Sr₅Mg₂Be₂Fe₆O₁₈ (P2₁); ML-DFT-r2SCAN; mean lattice thermal conductivity with one isotope of each element at 300 K by the Boltzmann equation in r2SCAN: 1.73 W/(m K)